Estimated by a model fitted to DFT

Within estimated r2SCAN+rVV10, hexagonal PtSb(10-11) deposited on tetragonal YSi2(001) is found to have a work of interfacial separation of 2.6 J/m².